At the ML-HSE06 level, the GeSb2Se4(110) surface (space group Pbam) (from the bulk band edges) shows an IP of 5.0 eV. According to ML-HSE06, the KBaYSi2O7(21-1) surface (space group P2_1/c) (from the bulk band edges) has an IP of 7.1 eV. At the ML-r2SCAN+rVV10 level, the AsPS3(001) surface (space group C2/m) (from the bulk band edges) shows an IP of 5.7 eV. According to ML-r2SCAN+U, the Na2Fe(SO4)2·6H2O(001) surface (space group P2_1/c) (from the bulk band edges) has an IP of 5.1 eV. According to ML-HSE06, the (100) surface of SrMg3GeN4 (space group Cm) (from the bulk band edges) has an IP of 3.5 eV. According to ML-r2SCAN+rVV10, the (100) surface of ZnCd3Se4 (space group P-43m) (from the bulk band edges) has an IP of 5.6 eV. According to ML-r2SCAN+U+rVV10, the (0001) surface of PbInVCl6 (space group P312) (from the bulk band edges) has an IP of 5.7 eV. At the ML-r²SCAN level, the LiCoSiO4(011) surface (space group Imma) (from the bulk band edges) shows an IP of 5.3 eV.